Learned estimates of DFT results for known or invented materials (not first-principles results).

crystal; symmetry; functional; reflectance (550 nm) [%]
La2Th3Sn5Pd10; P-43m, no. 215; ML-r2SCAN+rVV10; 45.9
La2Ir3AgAl4; P-4m2, no. 115; ML-r2SCAN; 51.6